# Neural-network predictions for materials that may not exist (not first-principles results)

[ML-r2SCAN meta-GGA] Ga (I-43m), dilute Se solute: solution energy relative to the elemental solute = 0.45 eV